Machine-learning estimates, not calculations

[surrogate r²SCAN+rVV10] Cmcm Nb2B3(010) on P63/mmc Mg(10-11): work of separation = 2.72 J/m²
[surrogate r²SCAN+rVV10] cubic Pb(110)/trigonal MgCl2(0001) interface (remark: this method failed a lab check: work of separation): work of separation = 0.19 J/m²